Formula, Symmetry, Functional, Unscreened plasma energy (minimum over polarisation directions) [eV]
LaSrCuGe2, "P2/m, no. 10", ML-r2SCAN, 1.41
YbAgIn, P-62m, ML-r2SCAN, 3.33
Eu3TeSF4, P4/nmm, ML-r2SCAN, 0.42
Y6Co2SiGe3CN2, "R3m, no. 160", ML-r2SCAN, 1.02
La6RuRh, "R-3, no. 148", ML-r2SCAN, 2.34
Sc2MgTcO, P4/mmm, ML-r2SCAN, 3.54
Y4AgPd2, "C2/m, no. 12", ML-r2SCAN, 2.42
Y3ScRh4, "P4/mmm, no. 123", ML-r2SCAN, 4.54
VW4Pt3, "I4/mmm, no. 139", ML-r2SCAN, 3.96
Ni2CuZn, "P4/mmm, no. 123", ML-r2SCAN, 5.33
SrIn4Al3, "P4/mmm, no. 123", ML-r2SCAN, 2.98
Sc3Ti3BiSb3Se2, P21, ML-r2SCAN, 1.30
Mg6Ge6Ru2Pt3Rh, "P3m1, no. 156", ML-r2SCAN, 2.69
Sr4Pd3La, "Pmm2, no. 25", ML-r2SCAN, 1.83
Ca2PtZn5, Cmcm, ML-r2SCAN, 3.39
Ag4GeS2Se, "P2/m, no. 10", ML-r2SCAN+rVV10, 1.36
PtNi5S8, F-43m, ML-r2SCAN, 2.80
La3Ru2Au, "P4/mmm, no. 123", ML-r2SCAN, 3.22
Ta5Ga2Sn, "Fmmm, no. 69", ML-r2SCAN, 2.71
Fe2PdAl3, "C2/m, no. 12", ML-r2SCAN, 2.24
Mg4ZnBa4, Pnma, ML-r2SCAN, 1.52
Sr2MgHf4P3, P-4m2, ML-r2SCAN, 1.14
SrMgAgZn, "R3m, no. 160", ML-r2SCAN, 3.91
MgV3Co2Ir2, Pmm2, ML-r2SCAN, 1.84